Source of all values: a machine-learned model estimating the named method's output, not calculations or measurements. Some random noise has been added.

Based on ML-predicted r2SCAN, the relaxed work of separation (cost per unit area of detaching the film, with the impurity on the more favourable face) for an interface holding an amount of C equivalent to 0.22 ML between Au(001) and HfSiO4(100) (zircon structure) (remark: not checked against measurements) is estimated at about 0.24 J/m2.
The ML-predicted r2SCAN prediction for the relaxed separation energy per unit area of Cu(111) in contact with orthorhombic perovskite-type LaGaO3(100) across an interface containing 1.1e15 B atoms per square centimetre (remark: not checked against measurements) is about 1.5 J/m2.
Using ML-predicted r2SCAN+rVV10, we find that the interfacial work of separation for a layer of Os(0001) on a substrate of B-type pentoxide-type Nb2O5(110) with 9.5 atoms of N per square nanometre sandwiched between them (remark: this method failed a lab check: a work of adhesion's change between two substrates) is 0.76 J/m².
ML-predicted r2SCAN+rVV10 work of separation after relaxation for the Sn(100)/CaF2(111) (fluorite structure) boundary decorated with an amount of B equivalent to 0.42 ML (remark: this method failed a lab check: a work of adhesion's change between two substrates): about 0.3 J/m².
The relaxed separation work (lower of the values for leaving the impurity on the film or on the substrate) that ML-predicted r2SCAN assigns to Pt3Sn(111)/thortveitite-type Y2Si2O7(110) with 0.33 ML of S between film and substrate (remark: not checked against measurements) is 0.2 J/m².
Method: ML-predicted r2SCAN; property: relaxed separation energy per unit area; structure: a film of Sb(0001) on La2O3(0001) (A-type sesquioxide structure) with a sheet density of 1.1e15 S atoms per cm² at the interface (remark: not checked against measurements); value: 0.1 J/m².
For a system consisting of Ag(001) bonded to Ti2N(101) (anti-rutile structure) with 4.7 atoms/nm² of N in between (remark: not checked against measurements), the ML-predicted r2SCAN work of separation after relaxation is 1.89 J/m².
The work of adhesion (energy per area to part the interface into relaxed surfaces, leaving the impurity where the energy is lower) that ML-predicted r2SCAN assigns to Ag(111) in contact with VN(001) (rock salt structure) across an interface containing 2.4e14 atoms/cm² of C (remark: not checked against measurements) is 0.90 J/m².
The predicted relaxed separation work for the interface between NiAl(110) and N-ended ε-TaN-type TaN(11-21) containing 2.9 atoms of Si per square nanometre (remark: not checked against measurements), using ML-predicted r2SCAN, is about 1.96 J/m2.
In the ML-predicted r2SCAN+rVV10 description of Ir(111) on RuB2(110) (ruthenium diboride structure) with 3.0e14 atoms/cm² of B trapped beneath the film (remark: this method has passed no lab check, and failed one on pairs that react), the interfacial work of separation is 3.94 J/m².
Applied to RuAl(110) in contact with LaScO3(001) (orthorhombic perovskite structure) across an interface containing 5.4e14 P atoms per square centimetre (remark: not checked against measurements), ML-predicted r2SCAN gives the impurity-modified work of separation as 0.60 J/m².
The ML-predicted r2SCAN+rVV10 value of the relaxed work of separation for an overlayer of CuZn(110) on wurtzite-type GaN(10-10) with an amount of Si equivalent to 0.75 ML at the buried interface (remark: this method failed its lab check) is 1.8 J/m2.
For MnP-type PtSi(111) coated with W(110), with O at an areal density of 2.3 nm^-2 at the boundary (remark: not checked against measurements), the relaxed film-substrate work of separation at the ML-predicted r2SCAN level of theory is 2.6 J/m².
Note on the Ag(111)/scheelite-type CaMoO4(112) interface after the addition of F at a coverage of 1/2 ML (remark: this method failed a lab check: a work of adhesion's change between two substrates): impurity-modified work of separation with ML-predicted r2SCAN+rVV10 is 1.01 J/m2.
Going by ML-predicted r2SCAN, the relaxed separation work for Au(001) on V-ended VB2(0001) (aluminium diboride structure) with 0.45 ML of Zr between them (remark: not checked against measurements) should be 3.8 J/m².
According to ML-predicted r2SCAN, the relaxed adhesion energy (work per area to split the interface, minimized over which surface keeps the impurity) for Na2O(111) (antifluorite structure) coated with Ir(111), with 1.2e15 atoms/cm² of O at the boundary (remark: not checked against measurements) equals 0.8 J/m².
The entry for the Cu(111)/β-gallia-type Ga2O3(100) stack with P at 1.9 atoms per nm² between the layers (remark: this method failed a lab check: a work of adhesion's change between two substrates) records the ML-predicted r2SCAN+rVV10 relaxed work of separation as about 0.3 J/m2.
